# Estimates from a network trained on simulations for materials that may not exist (not calculations)

We ran ML-HSE06 on BiRh17Mo3O36 (P1, no. 1) and found that its estimated E_gap is 1.58 eV.